Machine-learning estimates, not calculations

Compound, Space group, System, Method, Binding energy Eb (positive means attraction) for neutral defects [eV]
theta-Al2O3, C2/m, In on Al's site next to Mg on Al's site, ML-predicted HSE06 hybrid DFT, 0.15